Surrogate-model predictions

formula & method & remark & work of separation [J/m²] \\
\hline
Pm-3m ScRh3(110) on Fd-3m LiGa(110) & estimated r2SCAN+rVV10 & - & 3.42 \\
P21/c MoO2(100) on Fm-3m Co(110) & estimated r2SCAN+rVV10 & - & 2.09 \\
C2/c LaNbO4(110) on Fm-3m CaF2(111) & estimated r2SCAN+rVV10 & - & 0.68 \\
NbRu(101) [P4/mmm]/KErTe$_2$(0001) [R-3m] stack & estimated r2SCAN+rVV10 & this method failed a lab check: work of separation & 0.37 \\
Zn(0001) [P6$_3$/mmc]/Al$_2$O$_3$(0001) [R-3c] stack & estimated r2SCAN+rVV10 & this method failed a lab check: work of separation & 0.85 \\
TmMg(110) [Pm-3m]/Pt$_3$Ge(211) [I4/mcm] stack & estimated r2SCAN+rVV10 & - & 4.17 \\
ErMg(100) [Pm-3m]/ZrRu(100) [Pm-3m] stack & estimated r2SCAN+rVV10 & - & 3.85 \\
LiCl(100) [Fm-3m]/CoCr$_2$O$_4$(100) [Fd-3m] stack & estimated r2SCAN+rVV10 & - & 1.1 \\